ML-r2SCAN+rVV10 gives CsSbH (C2/m) a hole mass of 0.61 m0. ML-DFT-r2SCAN predicts that AgAlO$_4$Pt (Imma) has a hole mass of 2.53 m0. ML-r2SCAN+rVV10 predicts that KH13C9N5 (C2/m) has a hole mass of 4.2 m0. ML-DFT-r2SCAN gives NaO$_{12}$Sb$_3$Sr$_4$ (P2$_1$/c) a hole mass of 5.4 m0. ML-DFT-r2SCAN predicts that NaLiAgAs (Pmmn) has a hole mass of 0.34 m0. ML-r2SCAN+U gives AgNiO$_5$Y$_2$ (C2/m) a hole mass of 1.69 m0. ML-r2SCAN+rVV10 predicts that FeSbO2At (Cmc21) has a hole mass of 1.25 m0. ML-r2SCAN+rVV10 predicts that H$_{12}$N$_2$O$_8$SeUV$_4$ (C2/m) has a hole mass of 14.4 m0. ML-r2SCAN+rVV10 gives MgP$_4$Si$_2$Zn (P222$_1$) a hole mass of 0.59 m0. ML-DFT-r2SCAN predicts that Au$_3$O$_6$Sc (P-1) has a hole mass of 2.03 m0. ML-DFT-r2SCAN predicts that CdF$_6$FrRh (Cc) has a hole mass of 19.8 m0. ML-r2SCAN+rVV10 gives Na$_2$NpSc$_2$Se$_6$ (C2/m) a hole mass of 3.6 m0.